Estimated by a model fitted to DFT

Task: estimate the ML-predicted r²SCAN+rVV10 result for a LaCuO3(01-12)/AlGa3N4(010) [wurtzite (11-20)] stack (remark: this method failed a lab check: work of separation).
Answer: work of separation 3.05 J/m²

Task: estimate the ML-predicted r²SCAN+rVV10 result for a NbB2(10-11)/CdZnTe2(100) [zincblende (110)] stack (remark: this method failed a lab check: work of separation).
Answer: work of separation 0.93 J/m²

Task: estimate the ML-predicted r²SCAN+rVV10 result for a β-Co(111)/TaRu(110) stack.
Answer: work of separation 4.96 J/m²

Q: What does ML-predicted r²SCAN+rVV10 give for Fm-3m Cu(110) on I-42d CuGaSe2(110) (remark: this method failed a lab check: work of separation)?
A: The work of separation is 1.55 J/m².

Q: What does ML-predicted r²SCAN+rVV10 give for a Ru(10-11)/Y3TaO7(110) stack (remark: this method failed a lab check: work of separation)?
A: The work of separation is 1.97 J/m².

Task: estimate the ML-predicted r²SCAN+rVV10 result for Pnma Co2Si(101) on Pnma BaCu2Se2(100) (remark: this method failed a lab check: work of separation).
Answer: work of separation 2.47 J/m²

Q: What does ML-predicted r²SCAN+rVV10 give for Rh(111) on ZnF2(100) (rutile structure) (remark: this method has passed no lab check, and failed one on pairs that react)?
A: The work of separation is 0.64 J/m².

Task: estimate the ML-predicted r²SCAN+rVV10 result for a PtAl(111)/CdCl2(0001) stack (remark: this method failed a lab check: work of separation).
Answer: work of separation 0.41 J/m²

Q: What does ML-predicted r²SCAN+rVV10 give for a LuPd(110)/cubic La(111) stack?
A: The work of separation is 2 J/m².

Q: What does ML-predicted r²SCAN+rVV10 give for a ZrNi3(0001)/Rh(100) stack?
A: The work of separation is 4.92 J/m².

Task: estimate the ML-predicted r²SCAN+rVV10 result for a Mo3Si(110)/MnF2(100) stack (remark: this method failed a lab check: work of separation).
Answer: work of separation 1.57 J/m²

Task: estimate the ML-predicted r²SCAN+rVV10 result for a Cu15Si4(110)/RbBr(110) stack (remark: this method failed a lab check: work of separation).
Answer: work of separation 0.62 J/m²

Q: What does ML-predicted r²SCAN+rVV10 give for P63/mmc Zn(0001) on P6/mmm La10Si8O3(10-10)?
A: The work of separation is 1.68 J/m².

Task: estimate the ML-predicted r²SCAN+rVV10 result for I4/mmm NbGa3(101) on I4/mmm TiAl3(001).
Answer: work of separation 3.14 J/m²

Q: What does ML-predicted r²SCAN+rVV10 give for a ZrRh3(110)/SiO2(100) (P4_12_12) stack (remark: this method failed a lab check: work of separation)?
A: The work of separation is 2.81 J/m².

Task: estimate the ML-predicted r²SCAN+rVV10 result for an ε-GaSe(0001)/MgGeP2(101) stack.
Answer: work of separation 0.28 J/m²

Task: estimate the ML-predicted r²SCAN+rVV10 result for a Ru(10-11)/Ag2F(10-10) stack.
Answer: work of separation 2.22 J/m²

Task: estimate the ML-predicted r²SCAN+rVV10 result for a RuAl(110)/Ni3Ge(100) stack.
Answer: work of separation 4.85 J/m²

Task: estimate the ML-predicted r²SCAN+rVV10 result for a MgF2(110)/Ge(100) stack.
Answer: work of separation 0.55 J/m²

Q: What does ML-predicted r²SCAN+rVV10 give for a Ti5Si3(10-10)/Cu2ZnSiTe4(110) stack (remark: this method failed a lab check: work of separation)?
A: The work of separation is 2.4 J/m².

Task: estimate the ML-predicted r²SCAN+rVV10 result for Pnma IrSi(101) on Fddd InOF(101) (remark: this method failed a lab check: work of separation).
Answer: work of separation 1.14 J/m²

Task: estimate the ML-predicted r²SCAN+rVV10 result for a film of Sb(0001) on Sn-terminated Ti2SnC(0001) (remark: this method has passed no lab check, and failed one on pairs that react).
Answer: work of separation 0.63 J/m²

Q: What does ML-predicted r²SCAN+rVV10 give for Fm-3m Ir(111) on Fd-3m Bi2Ir2O7(111)?
A: The work of separation is 2.93 J/m².

Task: estimate the ML-predicted r²SCAN+rVV10 result for Fm-3m Co2MnSi(111) on P63/mmc TlInS2(0001) (remark: this method failed a lab check: work of separation).
Answer: work of separation 1.22 J/m²

Q: What does ML-predicted r²SCAN+rVV10 give for a NbO(100)/Hf5Te4(110) stack?
A: The work of separation is 1.84 J/m².

Q: What does ML-predicted r²SCAN+rVV10 give for Fm-3m TiN(100) on F-43m NbRuSb(100) (remark: this method failed a lab check: work of separation)?
A: The work of separation is 1.97 J/m².

Task: estimate the ML-predicted r²SCAN+rVV10 result for a ZnAl2O4(110)/InSb(110) stack.
Answer: work of separation 0.6 J/m²

Q: What does ML-predicted r²SCAN+rVV10 give for a Rh2P(110)/SrSnO3(001) stack (remark: this method failed a lab check: work of separation)?
A: The work of separation is 1.62 J/m².

Q: What does ML-predicted r²SCAN+rVV10 give for Pt3Sn(111) on Ti-ended Ti2AlC(0001) (211 MAX structure) (remark: this method has passed no lab check, and failed one on pairs that react)?
A: The work of separation is 5.03 J/m².

Task: estimate the ML-predicted r²SCAN+rVV10 result for a LaZn5(0001)/Mo(111) stack.
Answer: work of separation 3.41 J/m²

Task: estimate the ML-predicted r²SCAN+rVV10 result for a NiMnSb(110)/CaS(100) stack (remark: this method failed a lab check: work of separation).
Answer: work of separation 0.8 J/m²

Task: estimate the ML-predicted r²SCAN+rVV10 result for P4/mmm TaRu(101) on Fm-3m TaC(100).
Answer: work of separation 3.41 J/m²